## Ge0.86Al0.14O1.93 glass
ML-r2SCAN with HSE06's shift results
remark: a learned potential made the glass; this method failed a lab check
refractive index at 633 nm: 1.642

## Si0.47In0.22Pb0.23Sn0.08O1.66 glass
ML-r2SCAN with HSE06's shift results
remark: a learned potential made the glass; this method failed a lab check
refractive index at 633 nm: 1.833

## hafnium lanthanum oxynitride glass (La/(Hf+La) = 0.04, N/(N+O) = 0.18)
ML-r2SCAN with HSE06's shift results
remark: a learned potential made the glass; this method failed a lab check
refractive index at 633 nm: 2.233

## hafnium lanthanum oxynitride glass (La/(Hf+La) = 0.16, N/(N+O) = 0.13)
ML-r2SCAN with HSE06's shift results
remark: a learned potential made the glass; this method failed a lab check
refractive index at 633 nm: 2.175

## Si0.73Te0.27O2 glass
ML-r2SCAN with HSE06's shift results
remark: a learned potential made the glass; this method failed a lab check
refractive index at 633 nm: 1.662

## aluminum silicon indium oxynitride glass (Si/(Al+Si+In) = 0.23, In/(Al+Si+In) = 0.09, N/(N+O) = 0.5)
ML-r2SCAN with HSE06's shift results
remark: a learned potential made the glass; this method failed a lab check
refractive index at 633 nm: 1.927

## silicon aluminum calcium boron oxynitride glass (Al/(Si+Al+Ca+B) = 0.21, Ca/(Si+Al+Ca+B) = 0.19, B/(Si+Al+Ca+B) = 0.1, N/(N+O) = 0.28)
ML-r2SCAN with HSE06's shift results
remark: a learned potential made the glass; this method failed a lab check
refractive index at 633 nm: 1.701

## hafnium scandium zirconium oxynitride glass (Sc/(Hf+Sc+Zr) = 0.33, Zr/(Hf+Sc+Zr) = 0.18, N/(N+O) = 0.11)
ML-r2SCAN with HSE06's shift results
remark: a learned potential made the glass; this method failed a lab check
refractive index at 633 nm: 2.205